Q: What does ML-r²SCAN give for BaPd6Sc12 (space group P321)?
A: The plasmonic quality −ε1/ε2 at 633 nm is 0.2.